Estimates for ideal, clean interfaces

Formula & Theory & Remark & Result \\
\hline
ZrSi2-type HfGe$_{2}$(010)/orthorhombic HfSi$_{2}$(001) & ML-predicted r2SCAN+rVV10 & - & work of separation per unit area 2.7 J/m2 \\
Fm-3m Ac(111) on P3121 IrGe4(0001) & ML-predicted r2SCAN+rVV10 & - & work of separation per unit area 2.57 J/m2 \\
P63/mmc V2AlC(0001) on C2/c BiVO4(11-1) & ML-predicted r2SCAN+rVV10 & this method failed a lab check: work of separation & work of separation per unit area 2.75 J/m2 \\
Ni(111)/Ta$_{2}$C(0001) & ML-predicted r2SCAN+rVV10 & this method has passed no lab check, and failed one on pairs that react & interface separation energy 5.62 J/m2 \\
I4/mmm Sr3Ti2O7(001) on F-43m ScPdSb(100) & ML-predicted r2SCAN+rVV10 & - & work of separation per unit area 0.72 J/m2 \\
Cd(0001)/Mo$_{2}$B(101) & ML-predicted r2SCAN+rVV10 & this method has passed no lab check, and failed one on pairs that react & interface separation energy 2.4 J/m2 \\
trigonal SrMg$_{2}$Sb$_{2}$(0001)/paraelectric BaAl$_{2}$O$_{4}$(0001) & ML-predicted r2SCAN+rVV10 & - & work of separation per unit area 1.56 J/m2 \\
cubic YIr$_{2}$(110)/hexagonal Ta$_{2}$GaC(0001) & ML-predicted r2SCAN+rVV10 & - & work of separation per unit area 5.3 J/m2 \\
cubic TiW(110) [bcc (110)]/TiO$_{2}$(110) (P4$_{2}$/mnm) & ML-predicted r2SCAN+rVV10 & this method failed a lab check: work of separation & work of separation per unit area 2.95 J/m2 \\
L10 MnPt(001)/orthorhombic AuSn$_{4}$(010) & ML-predicted r2SCAN+rVV10 & - & work of separation per unit area 2.43 J/m2 \\
L12 CuAu$_{3}$(100)/orthorhombic MgSiN$_{2}$(010) & ML-predicted r2SCAN+rVV10 & this method failed a lab check: work of separation & work of separation per unit area 1.6 J/m2 \\
I4/mmm Ba2ZnN2(110) on R-3m Tl2O(0001) & ML-predicted r2SCAN+rVV10 & - & work of separation per unit area 0.54 J/m2 \\
Cu(111)/Mo$_{2}$C(101) & ML-predicted r2SCAN+rVV10 & this method has passed no lab check, and failed one on pairs that react & interface separation energy 3.25 J/m2 \\
I4/m Ti4O5(001) on Fm-3m ZrN(100) & ML-predicted r2SCAN+rVV10 & - & work of separation per unit area 2.02 J/m2 \\
P-3m1 HfTe2(0001) on C2/m Y2Si2O7(110) & ML-predicted r2SCAN+rVV10 & this method failed a lab check: work of separation & work of separation per unit area 0.41 J/m2 \\
orthorhombic CoB(110)/fcc Au(100) & ML-predicted r2SCAN+rVV10 & - & work of separation per unit area 2.88 J/m2 \\
B2 ErMg(100)/hexagonal Nb$_{4}$AlC$_{3}$(0001) & ML-predicted r2SCAN+rVV10 & - & work of separation per unit area 3.07 J/m2 \\
P63/mmc Mo2GaC(0001) on Pnma CaSnO3(001) & ML-predicted r2SCAN+rVV10 & this method failed a lab check: work of separation & work of separation per unit area 3.26 J/m2 \\
chalcopyrite MgGeP$_{2}$(110)/ε-GaSe(0001) & ML-predicted r2SCAN+rVV10 & - & work of separation per unit area 0.21 J/m2 \\
tetragonal Hf$_{3}$Si$_{2}$(100)/cubic CoSi$_{2}$(110) & ML-predicted r2SCAN+rVV10 & - & work of separation per unit area 3.94 J/m2 \\
orthorhombic LaOS(110)/cubic Xe(100) & ML-predicted r2SCAN+rVV10 & - & work of separation per unit area 0.17 J/m2 \\
hexagonal AlN(0001)B/trigonal La$_{2}$O$_{2}$S(0001) & ML-predicted r2SCAN+rVV10 & - & work of separation per unit area 1.61 J/m2 \\
tetragonal Sn(101)/rhombohedral CuInO$_{2}$(01-12) & ML-predicted r2SCAN+rVV10 & this method failed a lab check: work of separation & work of separation per unit area 1.02 J/m2 \\
Ta(110)/C49-type TiSi$_{2}$(010) & ML-predicted r2SCAN+rVV10 & this method has passed no lab check, and failed one on pairs that react & interface separation energy 4.3 J/m2 \\